# Properties predicted by machine learning (not calculations)

[ML-r²SCAN] MgIn2SiAs4 (space group I-42m) (remark: without LO-TO splitting): maximum zone-center phonon frequency (no LO-TO splitting) = 384 cm⁻¹
[ML-r²SCAN] tetragonal Li4Ti (space group I4/m), neutral Va_Li, Li-rich limit: energy of formation = 0.69 eV
[ML-r²SCAN] monoclinic ZnRh4Nb5 (space group P2/m): plasma frequency ω_p = 5.33 eV
[ML-r²SCAN+rVV10 with HSE06 band edges] tetragonal In2GeSe (space group I-42d), H_i (remark: further charges may be stable): transition level ε(+/0) measured from the VBM = 0.46 eV
[ML-HSE] trigonal V2Mg2Lu2Li2O11 (space group P3m1): predicted energy band gap = 4.25 eV
[ML-r²SCAN] orthorhombic VSbO4 (space group Cmcm), (011) face: E_vac − E_VBM = 6.24 eV
[ML-HSE] monoclinic UBaTl2Se4 (space group P2/m): predicted energy band gap = 1.74 eV
[ML-r²SCAN+rVV10] cubic Rb2O (111) covered by cubic TbMg (100), lattice match 3 (remark: this method failed a lab check): ideal work of separation (W_sep) = 0.35 J m-2